Estimated by a model fitted to DFT

| formula | system | functional | migration barrier [eV] |
|---|---|---|---|
| fluorite-type CoSi2 | vacancy-assisted diffusion of substitutional Nb on Si sites | ML-estimated r²SCAN | 2.04 |
| zinc-blende ZnTe | migration of the Mn interstitial, q=+3 | ML-r²SCAN | 0.86 |
| rock-salt MgO | migration of the Re interstitial, q=+2 | estimated r²SCAN | 1.22 |
| ordered zinc-blende Si0.5Ge0.5 | migration of the Ta interstitial, q=-1 | ML-estimated HSE06 | 2.08 |